Estimated by a model fitted to DFT

With ML-predicted HSE06, we obtain for As on O's site next to Y on Sn's site in tetragonal SnO a binding energy (positive if they attract) (between neutral defects) of 0.95 eV.
With ML-estimated HSE06, we obtain for the B_Be-Sc_Be complex in wurtzite BeO a fixed-charge binding energy (q = +2) of -0.51 eV.
Calculations on iodine in place of one oxygen atom next to phosphorus on the silicon site in Si2N2O in Cmc21 with surrogate HSE06 (remark: shallow levels aren't counted) yield a transition level below conduction band (-2/-4) of 0.05 eV.
With estimated r2SCAN, we obtain for Mn_i with charge +1 in Cu2O (cuprite) an energy barrier for diffusion (excluding formation) of 0.5 eV.